Surrogate-model predictions

We ran surrogate r²SCAN+rVV10 on Nb₃Au(100) grown on Hf₅Te₄(110) and found that its work of separation is 2.1 J/m².
When R-3c Zr3O(10-11) on P4/nmm BiOCl(001) is calculated with surrogate r²SCAN+rVV10 (remark: this method failed a lab check: work of separation), the work of separation is 1 J/m².
We ran surrogate r²SCAN+rVV10 on perovskite CaSnO₃(001) grown on BaNiO₃(112̄0) and found that its work of separation is 1 J/m².
When Ti₂AlN(0001) grown on Au₂O₃(010) is calculated with surrogate r²SCAN+rVV10 (remark: this method failed a lab check: work of separation), the work of separation is 8.4 J/m².
When ScAl₃(100) grown on Ga(111) is calculated with surrogate r²SCAN+rVV10, the work of separation is 2 J/m².
When La(001) on V₂C(110) is calculated with surrogate r²SCAN+rVV10 (remark: this method has passed no lab check, and failed one on pairs that react), the work of separation is 3 J/m².
When Mo(100) grown on Pb(111) is calculated with surrogate r²SCAN+rVV10, the work of separation is 2.7 J/m².
When HfS₂(0001) grown on ZrSiO₄(110) is calculated with surrogate r²SCAN+rVV10, the work of separation is 0.2 J/m².
When Im-3m Li(111) on R-3c Ga2O3(0001) is calculated with surrogate r²SCAN+rVV10 (remark: this method failed a lab check: work of separation), the work of separation is 3 J/m².
We ran surrogate r²SCAN+rVV10 on PdCu₃(110) grown on RuP₂(001) (remark: this method failed a lab check: work of separation) and found that its work of separation is 2.9 J/m².
We ran surrogate r²SCAN+rVV10 on Im-3m Fe(110) on Pm-3m LaPd3(111) and found that its work of separation is 2.9 J/m².
When V₃B₄(110) grown on InSb(100) is calculated with surrogate r²SCAN+rVV10 (remark: this method failed a lab check: work of separation), the work of separation is 1.8 J/m².
We ran surrogate r²SCAN+rVV10 on ZrW₂(100) grown on InTe(111) and found that its work of separation is 3.1 J/m².
When HfO₂(010) [Pbca] grown on KLaO₂(101̄4) is calculated with surrogate r²SCAN+rVV10, the work of separation is 1.9 J/m².
We ran surrogate r²SCAN+rVV10 on I4/mmm NbGa3(101) on P-3m1 TiTe2(0001) and found that its work of separation is 1 J/m².
When SrAgP(0001) grown on Bi₂Te₃(0001) is calculated with surrogate r²SCAN+rVV10, the work of separation is 0.8 J/m².
We ran surrogate r²SCAN+rVV10 on TaN(101̄1) [P6̄m2] grown on LaPd₃(111) and found that its work of separation is 3.1 J/m².
We ran surrogate r²SCAN+rVV10 on Ca₄Bi₂O(001) grown on Ca₂Ta₂O₇(100) and found that its work of separation is 1 J/m².
We ran surrogate r²SCAN+rVV10 on Cu₃Ge(001) grown on PdSi(101) and found that its work of separation is 2.5 J/m².
When Ru₂Si(001) grown on LaRhO₃(100) is calculated with surrogate r²SCAN+rVV10 (remark: this method failed a lab check: work of separation), the work of separation is 3.4 J/m².
When CaAg(010) grown on Zr₂Ni(101) is calculated with surrogate r²SCAN+rVV10, the work of separation is 1.8 J/m².
When ZrPtGe(100) grown on Co₂MnGe(100) is calculated with surrogate r²SCAN+rVV10, the work of separation is 4.5 J/m².
When Nb₃Au(100) grown on FeP₂(101) is calculated with surrogate r²SCAN+rVV10 (remark: this method failed a lab check: work of separation), the work of separation is 4 J/m².
We ran surrogate r²SCAN+rVV10 on CuAl₂(110) grown on TiRu(111) and found that its work of separation is 4.6 J/m².
We ran surrogate r²SCAN+rVV10 on Pnma Cr3C2(001) on I-4 ZnIn2Te4(100) (remark: this method failed a lab check: work of separation) and found that its work of separation is 1.8 J/m².
We ran surrogate r²SCAN+rVV10 on Fm-3m YB12(110) on Pm-3m Sc3InN(100) and found that its work of separation is 3.6 J/m².
When Fm-3m AgBr(100) on F-43m BN(100) is calculated with surrogate r²SCAN+rVV10, the work of separation is 0.7 J/m².
We ran surrogate r²SCAN+rVV10 on hexagonal Co(0001) grown on Ag₂BaS₂(101̄1) (remark: this method failed a lab check: work of separation) and found that its work of separation is 1.3 J/m².
When ScPd₃(100) grown on Mo(100) is calculated with surrogate r²SCAN+rVV10, the work of separation is 4 J/m².
When PdHg(101) grown on cubic TaN(100) is calculated with surrogate r²SCAN+rVV10, the work of separation is 2 J/m².
When Sr₃GeO(010) grown on AgTcO₄(112) is calculated with surrogate r²SCAN+rVV10, the work of separation is 2 J/m².
When Co₂MnSi(110) grown on YB₂(112̄0) is calculated with surrogate r²SCAN+rVV10, the work of separation is 3.1 J/m².